Compound; Theory; Remark; Hole barrier [eV]
PtSn2(111) (Fm-3m)/Si3N4(10-10) (P63/m) Schottky contact; ML-r2SCAN+rVV10 with HSE06 band edges; this method failed a lab check; 1.8
LuMg(100) (Pm-3m)/SrAs(10-10) (P-62m) Schottky contact; ML-r2SCAN+rVV10 with HSE06 band edges; this method failed a lab check; 0.8
CrSb(0001) (P63/mmc)/GaN(11-20) (P63mc) Schottky contact, fit 2; ML-r2SCAN+rVV10 with HSE06 band edges; this method failed a lab check; 2.2
CuAu3(110) (Pm-3m)/SrAgP(10-10) (P63/mmc) Schottky contact; ML-r2SCAN+rVV10 with HSE06 band edges; this method failed a lab check; -0.2
HfIr3(111) (Pm-3m)/PbSb2O6(11-20) (P-31m) Schottky contact; ML-r2SCAN+rVV10 with HSE06 band edges; this method failed a lab check; 2.4
P63/mmc Tc(10-11) on F-43m BP(111)B; ML-r2SCAN+rVV10 with HSE06 band edges; this method failed a lab check; 0.9
MoSi2(001) (I4/mmm)/HfO2(100) (Pca21) Schottky contact; ML-r2SCAN+rVV10 with HSE06 band edges; this method failed a lab check; 4.5
P42/mnm MoO2(001) on Fm-3m MgS(100); ML-r2SCAN+rVV10 with HSE06 band edges; this method failed a lab check; 1.8
Cmcm LaRh(010) on Pnma GeS(100), fit 2; ML-r2SCAN+rVV10 with HSE06 band edges; this method failed a lab check; 1.0
Pm-3m TaIr3(111) on P42/mbc SeO2(100); ML-r2SCAN+rVV10 with HSE06 band edges; this method failed a lab check; 2.6
Pm(0001) (P63/mmc)/C(100) (Fd-3m) Schottky contact, fit 3; ML-r2SCAN+rVV10 with HSE06 band edges; "this method failed a lab check; 4f levels left out"; 1.2
Pmmn RuB2(110) on Pc Ag2ZnSiS4(010); ML-r2SCAN+rVV10 with HSE06 band edges; this method failed a lab check; 1.7